# ML estimates for known or invented materials (not simulated directly)

Calculations on a-Ga2O3/InSb with ML-r2SCAN with hybrid band edges (remark: a learned potential made the glass; this method failed a lab check) yield an electron barrier of 1.0 eV.
With ML-r2SCAN with hybrid band edges, we obtain for a-Zr0.6Hf0.4O2/1L WS2 (remark: a learned potential made the glass; this method failed a lab check) an electron barrier of 1.6 eV.
With ML-r2SCAN with hybrid band edges, we obtain for amorphous Mg2Ta2O7 on Si (remark: a learned potential made the glass; this method failed a lab check) an electron barrier of 1.2 eV.
Calculations on a-Nb0.9Ti0.1O2.45/4H-SiC with ML-r2SCAN with hybrid band edges (remark: a learned potential made the glass; this method failed a lab check) yield an electron barrier of -0.2 eV.
With ML-r2SCAN with hybrid band edges, we obtain for a-Si0.7Hf0.3O2/InP (remark: a learned potential made the glass; this method failed a lab check) an electron barrier of 4.0 eV.
Calculations on a-Ta0.9Nb0.1O2.5/1L WS2 with ML-r2SCAN with hybrid band edges (remark: a learned potential made the glass; this method failed a lab check) yield an electron barrier of 0.5 eV.
With ML-r2SCAN with hybrid band edges, we obtain for a-Tm0.6Ga0.4O1.5/InP (remark: a learned potential made the glass; this method failed a lab check; 4f levels left out) an electron barrier of 1.8 eV.
Calculations on a-Y0.6Ca0.4O1.3/GaAs with ML-r2SCAN with hybrid band edges (remark: a learned potential made the glass; this method failed a lab check) yield an electron barrier of 1.6 eV.